Machine-learning estimates, not calculations

formula & theory & remark & work per unit area to separate the interface into two free surfaces [J m-2] \\
\hline
rhombohedral KBrO$_{3}$(11$\bar{2}$0) covered by rhombohedral Sb$_{2}$Te$_{2}$Se(0001) & estimated r2SCAN+rVV10 & - & 0.22 \\
cubic BaF$_{2}$(110) covered by cubic PbS(100) & estimated r2SCAN+rVV10 & - & 0.54 \\
antiperovskite Ti$_{3}$AlN(110) covered by hexagonal Ru(10$\bar{1}$1) & estimated r2SCAN+rVV10 & - & 5.46 \\
cubic BaS(100) covered by sillenite Bi$_{12}$GeO$_{20}$(100) & estimated r2SCAN+rVV10 & - & 0.82 \\
hexagonal Pd$_{2}$Ge(10$\bar{1}$0) covered by tetragonal Hf$_{2}$Si(101) & estimated r2SCAN+rVV10 & - & 3.89 \\
trigonal Ag$_{2}$BaS$_{2}$(0001) covered by L12 ScRh$_{3}$(110) & estimated r2SCAN+rVV10 & this method failed a lab check: work of separation & 2.09 \\
TiO$_{2}$(100) (P4$_{2}$/mnm) covered by tetragonal AgYTe$_{2}$(101) & estimated r2SCAN+rVV10 & - & 0.71 \\
cubic DyH$_{2}$(111) covered by hexagonal Mg(10$\bar{1}$0) & estimated r2SCAN+rVV10 & - & 1.06 \\